Q: What does ML-r2SCAN with HSE06 band edges give for CuGa2 on O-terminated diamond(111) (remark: this method failed a lab check)?
A: The n-type barrier height is 4.28 eV.

Task: estimate the ML-r2SCAN with HSE06 band edges result for Co on the Sn site in orthorhombic MgSnN2 (remark: further charges may be stable).
Answer: trap level E_t − E_v (0/-1) 1.75 eV

Q: What does ML-r2SCAN give for Cs4Rb6Ba6Ra4O15 in #166?
A: The compression modulus is 34.3 GPa.

Q: What does ML-r2SCAN give for CuAs2O4 in P42/mbc?
A: The static ε_r is 7.7.

Task: estimate the ML-r2SCAN+rVV10 with HSE06 band edges result for the SrPd5 (0001) (P6/mmm)/B (10-11) (R-3m) interface (remark: this method failed a lab check).
Answer: n-type barrier height 1.62 eV

Q: What does ML-r2SCAN+U give for K2CuF4 in #14?
A: The modulus of rigidity (G) is 18.4 GPa.

Task: estimate the ML-r2SCAN result for PdIn on β-Ga2O3(100).
Answer: energy per unit interface area 1.21 J/m²

Task: estimate the ML-r2SCAN+rVV10 with HSE06 band edges result for the interface between Hf (0001) and YF3 (001).
Answer: n-type barrier height 3.13 eV